Estimated by a model fitted to DFT

compound & system & method & remark & trap level E_t − E_v (0/1−) [eV] \\
\hline
monoclinic HfO2 & Se_O-W_Hf complex & surrogate hybrid DFT (HSE06) & shallow levels aren't counted & 4.56 \\